These calculated values have been blurred a little, so none is exact.

The value we adopt for the approximate r2SCAN meta-GGA impurity segregation energy (interface minus bulk Al0.25Ga0.75As) of interstitial H at the Al0.25Ga0.75As/GaAs(001) interface (0.78×10¹⁴ cm⁻²) is about 0.0 eV.
Modelling Mg on C's site next to a vacancy of C in C (Fd-3m) (remark: Mg_C–v_C(-4) may not be converged) with approximate HSE06 hybrid DFT, one finds that the binding energy (positive means attraction) for n-type limit, EF = Ec is 6.7 eV.
For reference, the approximate r2SCAN+rVV10 with HSE06 band edges valence band step from the substrate to the film for a film of Cu2S(100) on NaInSe2(01-12) is 1.11 eV.
The table lists the approximate r2SCAN+rVV10 interfacial work of separation for MnGa(101)/CaGa4O7(100) (remark: this method failed a lab check: work of separation) as 1.6 J/m².
The approximate r2SCAN meta-GGA minimum energy found with respect to the nearest pair for charge +2 and defect–defect distance 4.0 Å for a P substitutional on Si next to a F substitutional on O (PSi–FO) in sinoite (Si2N2O) is -0.64 eV.
[approximate HSE06+SOC] The ΔE_seg (bulk reference) for the indium dopant replacing silicon at site 1 of atomic plane 3 (coordinated by 4 Si) at the interface between silicon and amorphous Ti0.33Si0.67, sample 2 is -0.47 eV.
Note that the approximate r2SCAN+rVV10 unrelaxed separation energy per unit area for monolayer PdS2 on Ag(110) is about 1.0 J/m².
If approximate HSE06 hybrid DFT is used for Ge on La's site in hexagonal La2O3 (P-3m1), the resulting metastable (+1/0) defect level below the bottom of the conduction band is about 1.38 eV.
The short answer is that the approximate HSE06 hybrid DFT (−1/−2) defect level above the top of the valence band for interstitial Fe next to Au at a substitutional site (Fe(i)–Au(Si)) in c-Si (remark: at or just beyond a band edge in HSE06) is about 1.58 eV.
Approximate r2SCAN+rVV10 with HSE06 band edges conduction band step from the substrate to the film for a film of BaZnO2(10-10) on NaI(110): -0.2 eV.
We report the approximate HSE06 hybrid DFT binding energy (positive means attraction) for neutral defects for a Nb substitutional on Ti next to a Ga substitutional on Ti (NbTi–GaTi) in rutile (TiO2) (remark: sensitive to the host's soft mode) as 3.09 eV.
Density functional theory with approximate r2SCAN meta-GGA puts the unrelaxed interfacial separation energy per unit area for the largely disordered Ca3Mo/a-ZrO2 interface (remark: a learned potential made the glass) at about 4.1 J/m².
